Estimated by a model fitted to DFT

ML-predicted r2SCAN+rVV10 run on Pnnm NiSb2(010) on Fd-3m La2Sn2O7(100) (remark: this method failed a lab check: work of separation) finished: work of separation = 0.8 J/m^2
ML-predicted r2SCAN+rVV10 run on orthorhombic NiGe(101)/monoclinic Zn2V2O7(110) stack (remark: this method failed a lab check: work of separation) finished: work of separation = 1.2 J/m^2
ML-predicted r2SCAN+rVV10 run on cubic Laves phase ScNi2(111)/hexagonal LaZn5(10-10) stack finished: work of separation = 3.2 J/m^2
ML-predicted r2SCAN+rVV10 run on cubic LaZn(110)/orthorhombic Cu2SnTe3(010) stack finished: work of separation = 1.6 J/m^2
ML-predicted r2SCAN+rVV10 run on P6/mmm SrAg5(10-10) on Im-3m Nb(100) finished: work of separation = 2.7 J/m^2
ML-predicted r2SCAN+rVV10 run on cubic HfRu(111)/hexagonal Al5C3N(0001) stack (remark: this method failed a lab check: work of separation) finished: work of separation = 2.5 J/m^2
ML-predicted r2SCAN+rVV10 run on orthorhombic NaAlF4(010)/cubic AlSb(110) stack finished: work of separation = 0.2 J/m^2
ML-predicted r2SCAN+rVV10 run on P6/mmm SrPd5(10-10) on P4/mmm TaRu(111) finished: work of separation = 4.9 J/m^2
ML-predicted r2SCAN+rVV10 run on tetragonal Ba2Nb5O9(001)/emplectite BiCuS2(001) stack (remark: this method failed a lab check: work of separation) finished: work of separation = 1.2 J/m^2
ML-predicted r2SCAN+rVV10 run on orthorhombic FeB(001)/NaCl-type TbTe(100) stack finished: work of separation = 1.8 J/m^2
ML-predicted r2SCAN+rVV10 run on Fd-3m HfMo2(111) on I4/mmm MoSi2(001) finished: work of separation = 4.7 J/m^2
ML-predicted r2SCAN+rVV10 run on Pm-3m TmIn3(100) on P63mc Ru7B3(10-10) finished: work of separation = 3.6 J/m^2
ML-predicted r2SCAN+rVV10 run on tetragonal HfH2(112)/cubic SiC2N4(100) stack (remark: this method failed a lab check: work of separation) finished: work of separation = 2.2 J/m^2
ML-predicted r2SCAN+rVV10 run on CrSi2-type TaGe2(10-11)/monoclinic MgV2O6(001) stack (remark: this method failed a lab check: work of separation) finished: work of separation = 1.2 J/m^2
ML-predicted r2SCAN+rVV10 run on cubic SrF2(110)/chalcopyrite CuAlTe2(110) stack finished: work of separation = 0.8 J/m^2
ML-predicted r2SCAN+rVV10 run on D03 LaMg3(100)/fcc Cu(111) stack finished: work of separation = 2.3 J/m^2
ML-predicted r2SCAN+rVV10 run on I41/amd Zr9S2(001) on Im-3m Ta(100) finished: work of separation = 3.9 J/m^2
ML-predicted r2SCAN+rVV10 run on H-phase Ti2AlN(0001)/cubic ScAl3(100) stack finished: work of separation = 4 J/m^2
ML-predicted r2SCAN+rVV10 run on TiAl3-type NbGa3(101)/cubic Li2Te(110) stack (remark: this method failed a lab check: work of separation) finished: work of separation = 0.9 J/m^2
ML-predicted r2SCAN+rVV10 run on orthorhombic Ag3Sn(021)/FeB-type TiB(001) stack finished: work of separation = 2.6 J/m^2
ML-predicted r2SCAN+rVV10 run on rhombohedral ZnSnF6(01-12)/orthorhombic FeSe2(001) stack finished: work of separation = 0.8 J/m^2
ML-predicted r2SCAN+rVV10 run on CuPd(110)/MoO3(100) interface (remark: this method failed a lab check: a work of adhesion's change between two substrates) finished: work of separation = 0.9 J/m^2
ML-predicted r2SCAN+rVV10 run on Pm-3m Fe4N(100) on Pm-3m LaMg(100) finished: work of separation = 2.6 J/m^2
ML-predicted r2SCAN+rVV10 run on trigonal CaMg2As2(10-11)/orthorhombic CaCl2(110) stack finished: work of separation = 0.3 J/m^2
ML-predicted r2SCAN+rVV10 run on hexagonal YSF(10-10)/cubic CoAl2O4(100) stack finished: work of separation = 1.4 J/m^2
ML-predicted r2SCAN+rVV10 run on P21/m HfTe3(001) on P63/mmc Tm(10-10) finished: work of separation = 2.2 J/m^2
ML-predicted r2SCAN+rVV10 run on cubic ScAl3(110)/cubic HoTl(100) stack finished: work of separation = 2.4 J/m^2
ML-predicted r2SCAN+rVV10 run on tetragonal Pt2Si(112)/cubic YbHg(100) stack finished: work of separation = 3.4 J/m^2
ML-predicted r2SCAN+rVV10 run on face-centered cubic Rh(111)/α-Co2Si(001) stack finished: work of separation = 4.8 J/m^2
ML-predicted r2SCAN+rVV10 run on monoclinic Ni3Sn4(001)/orthorhombic ZnSb(010) stack (remark: this method failed a lab check: work of separation) finished: work of separation = 1.2 J/m^2
ML-predicted r2SCAN+rVV10 run on Immm V3B4(001) on P3121 BaZnO2(01-12) (remark: this method failed a lab check: work of separation) finished: work of separation = 2.3 J/m^2
ML-predicted r2SCAN+rVV10 run on bcc Cs(110)/C-type Ho2O3(110) stack (remark: this method failed a lab check: work of separation) finished: work of separation = 0.8 J/m^2